Estimates, from a fitted model

Each compound, then its ML-estimated optical refractive index
Bi2HoIS4, 3.3
BaI2H12O6, 1.6
Rb4NiTe3F18, 1.5
BIn<sub>2</sub>P<sub>3</sub>, 3.3
Al<sub>2</sub>O<sub>0.24</sub>Se<sub>2.76</sub>, 2.3
Si<sub>0.96</sub>Ge<sub>0.04</sub>, 3.5
Na<sub>2</sub>CaW<sub>2</sub>O<sub>8</sub>, 1.8
Al1.58Ga0.42O3, 1.8
Zn<sub>2</sub>PtSe<sub>4</sub>, 3.3
FeSi2AgO6, 1.9
EuMn<sub>2</sub>N<sub>2</sub>O<sub>2</sub>, 2.4
Sr<sub>3</sub>Al<sub>2</sub>Si<sub>2</sub>O<sub>10</sub>, 1.7
KBaF3, 1.4
ScBSe<sub>3</sub>, 2.8
K<sub>13</sub>MnTl<sub>3</sub>NF<sub>21</sub>, 1.4
Mo<sub>2</sub>SCl<sub>11</sub>, 2.2